{"compound": "As4P2S3O6", "space_group": "C2/m", "system": "(31-2) slab", "method": "ML-r2SCAN+rVV10", "VBM depth below vacuum [eV]": 6.2}